## CaGa3(BO3)4 (R32), (10-11) surface
ML-r²SCAN results
surface energy γ: 0.90 J m⁻²

## Cs2GaAsS (Ima2), (101) surface
ML-r2SCAN+rVV10 results
VBM depth below vacuum: 2.94 eV

## GeNb3Se6 (P63/mcm)
ML-r²SCAN results
estimated E_g: 0.00 eV

## TbAgSi2 (P4/mmm), (001) surface
ML-r²SCAN results
work function Φ: 4.00 eV

## PbGe2As3 (C2/m), (101) surface
ML-r2SCAN+rVV10 results
surface energy γ: 0.44 J m⁻²

## tetragonal LaOBr(001) on top of tetragonal CaZnF4(112), lattice match 2
ML-r2SCAN+rVV10 with HSE06 band edges results
VBO (LaOBr relative to CaZnF4): 2.53 eV

## Gd2MgCoO6 (R-3)
ML-r²SCAN results
CBM effective mass: 5.6 m_e

## a-Y0.8La0.2O1.5/GaN heterojunction
ML-r2SCAN with hybrid band edges results
remark: a learned potential made the glass; this method failed a lab check
conduction-edge offset (Y0.8La0.2O1.5 relative to GaN): 1.47 eV